# Output of a DFT surrogate for known or invented materials (not first-principles results)

Q: What does ML-r2SCAN+rVV10 give for Cs2Rb3Bi10Br35 (space group #10)?
A: The hole DOS mass mdh is 3.81 m_0.

Q: What does ML-r2SCAN+U give for NiPd2F8 (space group C2/m)?
A: The hole DOS mass mdh is 7.6 m_0.

Task: estimate the ML-r2SCAN meta-GGA result for RbTlAgF6 (space group #215).
Answer: hole DOS mass mdh 9.3 m_0

Task: estimate the ML-r2SCAN meta-GGA result for TlTeH (space group #162).
Answer: hole DOS mass mdh 0.62 m_0

Q: What does ML-r2SCAN+U give for NaLa(SO4)2 (space group P-1)?
A: The hole DOS mass mdh is 8.6 m_0.

Task: estimate the ML-r2SCAN meta-GGA result for Sr4Zr3Nb6NO25 (space group #8).
Answer: hole DOS mass mdh 7.3 m_0

Q: What does ML-r2SCAN+rVV10 give for Cs2Ra2Au2I3Br7 (space group I4/mmm)?
A: The hole DOS mass mdh is 1.94 m_0.

Task: estimate the ML-r2SCAN+rVV10 result for PtSrF6 (space group #12).
Answer: hole DOS mass mdh 11.6 m_0

Task: estimate the ML-r2SCAN+U result for YAlGaIrF12 (space group P21).
Answer: hole DOS mass mdh 22.0 m_0

Task: estimate the ML-r2SCAN meta-GGA result for Ba2GeS4 (space group #139).
Answer: hole DOS mass mdh 2.38 m_0

Task: estimate the ML-r2SCAN+U result for Tl5CrCl8 (space group Cmmm).
Answer: hole DOS mass mdh 1.73 m_0

Task: estimate the ML-r2SCAN+rVV10 result for RbGeSbP2Se6S2 (space group #2).
Answer: hole DOS mass mdh 3.25 m_0

Task: estimate the ML-r2SCAN+U result for BaAc2CoO5 (space group #62).
Answer: hole DOS mass mdh 12.4 m_0

Task: estimate the ML-r2SCAN+U+rVV10 result for Mg3MnBr8 (space group Pc).
Answer: hole DOS mass mdh 4.5 m_0

Q: What does ML-r2SCAN+rVV10 give for Y2ZrTe5 (space group Pnma)?
A: The hole DOS mass mdh is 0.53 m_0.

Q: What does ML-r2SCAN+U give for Po2MoO6 (space group #12)?
A: The hole DOS mass mdh is 2.09 m_0.

Task: estimate the ML-r2SCAN meta-GGA result for Be2Ge2As3P (space group #4).
Answer: hole DOS mass mdh 0.57 m_0

Q: What does ML-r2SCAN+rVV10 give for CoIn2Te4 (space group #121)?
A: The hole DOS mass mdh is 1.88 m_0.

Q: What does ML-r2SCAN meta-GGA give for NdMg2SbO6 (space group #148)?
A: The hole DOS mass mdh is 8.4 m_0.

Task: estimate the ML-r2SCAN meta-GGA result for Ba3BN3 (space group #123).
Answer: hole DOS mass mdh 2.22 m_0

Q: What does ML-r2SCAN meta-GGA give for SrTaSbO6 (space group #163)?
A: The hole DOS mass mdh is 11.6 m_0.

Task: estimate the ML-r2SCAN+rVV10 result for C16H20Y2O20S2 (space group #2).
Answer: hole DOS mass mdh 9.2 m_0

Task: estimate the ML-r2SCAN+rVV10 result for Hf3TeS8 (space group R-3m).
Answer: hole DOS mass mdh 2.47 m_0

Q: What does ML-r2SCAN meta-GGA give for PbGeS4 (space group I41md)?
A: The hole DOS mass mdh is 2.26 m_0.

Task: estimate the ML-r2SCAN+U result for Sc2CrSbO8 (space group #65).
Answer: hole DOS mass mdh 2.43 m_0

Q: What does ML-r2SCAN+rVV10 give for AgLuTe2 (space group #160)?
A: The hole DOS mass mdh is 0.68 m_0.

Task: estimate the ML-r2SCAN+U result for LiCoGeO4 (space group #74).
Answer: hole DOS mass mdh 8.0 m_0

Q: What does ML-r2SCAN+rVV10 give for Cs3OCl (space group #62)?
A: The hole DOS mass mdh is 11.8 m_0.

Q: What does ML-r2SCAN+rVV10 give for CeGa6CuTe2S9 (space group #36)?
A: The hole DOS mass mdh is 14.0 m_0.

Q: What does ML-r2SCAN+rVV10 give for Sr4As2Se (space group Fd-3m)?
A: The hole DOS mass mdh is 9.3 m_0.

Task: estimate the ML-r2SCAN+rVV10 result for La2AuInSe4 (space group #63).
Answer: hole DOS mass mdh 1.07 m_0

Task: estimate the ML-r2SCAN meta-GGA result for MnNb3GeP6O26 (space group P21).
Answer: hole DOS mass mdh 7.9 m_0